Surrogate-model predictions

Cu (001)/Si-terminated Mo5Si3 (110) stack by ML-r²SCAN+rVV10 (remark: this method has passed no lab check, and failed one on pairs that react) => W_sep 3.18 J/m²
P63/mmc La(0001) on Pm-3m Na3OCl(110) by ML-r²SCAN+rVV10 (remark: this method failed a lab check: work of separation) => W_sep 1.02 J/m²